Within ML-r2SCAN with HSE06's shift, amorphous Hf62Al21Ta17 oxide (remark: a learned potential made the glass; this method failed a lab check) is found to have a predicted optical band gap (Tauc) of 5.05 eV.

Within ML-r2SCAN with HSE06's shift, a-(TeO2)0.79(ZnO)0.15(GeO2)0.06 (remark: a learned potential made the glass; this method failed a lab check) is found to have a predicted optical band gap (Tauc) of 3.67 eV.